compound; symmetry; case; method; result
KBiTiBr6; Pnnm; -; ML-r2SCAN+U+rVV10; effective mass of holes 18 mₑ
orthorhombic Cd1 Nb2 O10 P2; No. 43; -; ML-r2SCAN+U; effective mass of holes 4 mₑ
Ca4In2SnGe5O18; Ia-3d; -; ML-r²SCAN; effective mass of holes 6 mₑ
triclinic Ga7 Nd8 Ni1 O24; No. 2; -; ML-r2SCAN+U; effective mass of holes 4 mₑ
orthorhombic Co2 Mg5 O8; No. 71; -; ML-r2SCAN+U; effective mass of holes 4 mₑ
GdNb4V2BiO19; I-4m2; -; ML-r²SCAN; effective mass of holes 3 mₑ
monoclinic Mg1 O4 Pd1 Zn1; No. 9; -; ML-r²SCAN; effective mass of holes 2.7 mₑ
monoclinic Ga2 Ge4 O5 Sb2 Te5; No. 11; -; ML-r2SCAN+rVV10; effective mass of holes 0.4 mₑ
orthorhombic Po2 S11 Se11 W12; No. 60; -; ML-HSE06 with spin-orbit coupling where it matters, averaged at 300 K, over all directions; direction-averaged hole mass from HSE06 1.0 mₑ
RbK3Cl4; Cmmm; -; ML-r2SCAN+rVV10; effective mass of holes 3 mₑ
YbPO4; I41/amd; -; an ML model of a calculation of effective masses (r2SCAN on HSE06's structure, without spin-orbit coupling); direction-averaged hole mass 7 mₑ
monoclinic Ge1 Pd1 S3; No. 12; -; ML-r2SCAN+rVV10; effective mass of holes 1.4 mₑ
monoclinic aluminum monosulfide; No. 12; carriers: holes; ML-HSE06 with spin-orbit coupling where it matters, averaged at 300 K, over all directions; direction-averaged hole mass from HSE06 0.8 mₑ
triclinic Ba7 Cl3 H12 N1 O4 Se1; No. 2; -; ML-r2SCAN+rVV10; effective mass of holes 8 mₑ
monoclinic Br6 Rh1 Sc1; No. 5; -; ML-r2SCAN+rVV10; effective mass of holes 2.3 mₑ
monoclinic Hf2 N4 Si1; No. 9; -; ML-r²SCAN; effective mass of holes 1.3 mₑ
orthorhombic B1 Ba1 O4 V1; No. 63; -; ML-r2SCAN+U; effective mass of holes 5 mₑ
orthorhombic Br28 Cs17 F21 Mo7 W1; No. 21; -; ML-r2SCAN+U+rVV10; effective mass of holes 14 mₑ
Sn3SiO8; Immm; -; ML-r²SCAN; effective mass of holes 1.5 mₑ
orthorhombic As2 Cs3 Tl1; No. 72; -; ML-r2SCAN+rVV10; effective mass of holes 1.2 mₑ
monoclinic Br6 Cd2 Hg1; No. 12; -; ML-r2SCAN+rVV10; effective mass of holes 1.5 mₑ
rhombohedral Ag2 F6 Mg1 Ni1; No. 166; -; ML-r2SCAN+rVV10; effective mass of holes 13 mₑ
Be4O4N3; Amm2; -; ML-r2SCAN+rVV10, without spin-orbit coupling, averaged at 300 K, over all directions; direction-averaged hole mass 1.4 mₑ
triclinic H9C3N6O3F5; No. 2; -; ML-r2SCAN+rVV10; effective mass of holes 10 mₑ